NaLiBaGeS4 in I-4 / ML-r2SCAN / shear modulus: 17.9 GPa
VSrO3F in P21/c / ML-r2SCAN / shear modulus: 33.4 GPa
HfGe in Cmcm / ML-r2SCAN / shear modulus: 66 GPa
Pd5Cu2Al2LaCa6C4 in P4/mmm / ML-r2SCAN / shear modulus: 38.1 GPa